Machine-learning estimates, not calculations

{"formula": "AlTi4N3 (0001) (P63/mmc)/BaNbO3 (100) (Pm-3m) interface", "xc": "ML-predicted r²SCAN+rVV10", "W_sep [J m⁻²]": 2.85}